Formula; Symmetry; Functional; θ_Debye [K]
TaSb3Pd5Au3; P63/mmc; ML-r2SCAN+rVV10; 179